ML-r2SCAN meta-GGA gives Ba₂Ni₂GeP (space group Cmc2₁, No. 36) a formation energy of -0.72 eV/atom.
ML-r2SCAN meta-GGA gives RbTaTeO₆ (space group Imma, No. 74) (temperature: 300) a mean lattice thermal conductivity with one isotope of each element at 300 K by the Boltzmann equation in r2SCAN of 3.05 W/(m K).
ML-r2SCAN meta-GGA predicts that the Ca–Ta exchange defect in calciotantite (CaTa₄O₁₁) (charge: 0) has an energy to exchange two nearby atoms of 3.66 eV.
ML-r2SCAN meta-GGA gives Th₂Si (space group I4/mcm, No. 140) a shear modulus of 44.3 GPa.
ML-r2SCAN meta-GGA gives the Ge–La exchange defect in LaDySn₃Ge₃ (space group R-3m, No. 166) (charge: 0) an energy to exchange two nearby atoms of 2.85 eV.
ML-r²SCAN+rVV10 with HSE06 band edges predicts that orthorhombic SrRuO₃ (010) on cubic Dy₂O₃ (110) (remark: this method failed a lab check; 4f levels left out) has an electron barrier of 2.57 eV.
ML-r2SCAN meta-GGA predicts that Zr₂TaMo (space group P4mm, No. 99) has a bulk modulus of 132 GPa.
ML-r2SCAN meta-GGA gives Y₅SnSe₃O₃ (space group P3, No. 143) a plasma energy in r2SCAN of 2.10 eV.